Estimated by a model fitted to DFT

formula, space group, system, functional, remark, result
bixbyite Y2O3, -, zinc-nitrogen pair (Zn_Y–N_O), estimated HSE06, shallow levels aren't counted, (2+/+) defect level above the top of the valence band 2.03 eV
rutile SnO2, P42/mnm, vacancy of Sn next to interstitial Li, surrogate HSE06, shallow levels aren't counted, (0/2-) defect level above the top of the valence band 1.68 eV
alpha-BeO, -, nitrogen-lithium pair (N_O–Li_Be), estimated HSE06, shallow levels aren't counted, (2+/+) defect level above the top of the valence band 1.32 eV
monoclinic Ga2O3, -, chromium-beryllium pair (Cr_i–Be_Ga), estimated HSE06, shallow levels aren't counted, (3+/2+) defect level above the top of the valence band 0.51 eV
zinc-blende SiC, -, fluorine-arsenic pair (F_i–As_Si), ML-predicted HSE06, shallow levels aren't counted, (2+/0) defect level above the top of the valence band 0.36 eV
zinc-blende GaAs, F-43m, tungsten-silicon pair (W_Ga–Si_Ga), ML-estimated HSE06, shallow levels aren't counted, (+/0) defect level above the top of the valence band 1.02 eV
rutile (TiO2), -, vacancy-zirconium pair (V_O–Zr_Ti), estimated HSE06, shallow levels aren't counted, (+/0) defect level above the top of the valence band 3.19 eV
InGaZnO4, P2/m, "S on O's site next to interstitial Fe, an ordered alloy", ML-estimated HSE06, shallow levels aren't counted, (2+/+) defect level above the top of the valence band 1.78 eV
ordered Hf0.5Zr0.5O2, Pc, "indium-carbon pair (In_Zr–C_Hf), ordered mixed crystal", ML-HSE06, shallow levels aren't counted, (+/0) defect level above the top of the valence band 0.9 eV
θ-Al2O3, C2/m, Mn on Al's site next to a vacancy of O, ML-predicted HSE06, shallow levels aren't counted, (2+/+) defect level above the top of the valence band 1.71 eV
zinc-blende GaP, F-43m, S on P's site next to Ta on Ga's site, ML-predicted HSE06, shallow levels aren't counted, (2+/+) defect level above the top of the valence band 0.61 eV
hexagonal La2O3, P-3m1, Y on La's site next to interstitial Cr, ML-estimated HSE06, shallow levels aren't counted, (2+/+) defect level above the top of the valence band 2.9 eV